Approximate values from a learned model for materials that may not exist (not simulated directly)

[ML-r2SCAN meta-GGA] Fe3Co3Ni8W (space group P-6m2), (0001) surface: E_surf = 2.2 J/m^2
[ML-r2SCAN+rVV10 with HSE06 band edges] KI (100)/CuGaS2 (110) heterointerface: band offset VBM(film) − VBM(substrate) = -1.1 eV
[ML-r2SCAN+rVV10 with HSE06 band edges] Ag2NiGeTeSe3 (space group P1), barium substitutional on silver, at the chemical potential limit most favorable to the defect (remark: further charges may be stable): formation energy with the Fermi level at midgap = 1.6 eV
[ML-HSE06 hybrid DFT] NaBiS2 (space group Fdd2), (111) surface, from the bulk band edges: ionization energy = 4.9 eV
[an ML model of a learned potential] amorphous silicon lanthanum oxide (Si0.68La0.32O1.84): mass density (ρ) = 3.6 g/cm³
[ML-r2SCAN meta-GGA] SrMgSbCl (space group P4/nmm), (100)-oriented surface, from the bulk band edges: ionization energy = 4.2 eV
[ML-r2SCAN meta-GGA] Rh (space group Fm-3m), dilute Se solute: solution enthalpy referenced to the pure solute element = 1.0 eV
[ML-r2SCAN+rVV10 on a learned potential's paths] KThSe2F (space group P21/m), vacancy-mediated fluorine self-diffusion, ion charge: -1, path: the easiest: diffusion energy barrier = 0.9 eV